Estimates, from a fitted model

Each compound, then its ML-estimated C11 [GPa]
Zr0.25Ti0.75 = 148
Yb5Mo2 = 63
Dy3O12SmZr3 = 291
NaPSe6 = 26.7
Nb0.37Mo0.63 = 388
ZnI1.92F0.08 = 24.0
Nb0.38Mo0.62 = 390
Ni0.03V0.97C0.876 = 514